{"compound": "orthorhombic Er₄O₄S₃", "space_group": "Amm2", "method": "ML-r2SCAN+rVV10", "modulus of elasticity in shear [GPa]": 53}
{"compound": "rhombohedral SrAgSeBr", "space_group": "R3̄m", "method": "ML-r2SCAN+rVV10", "estimated band gap [eV]": 1.80}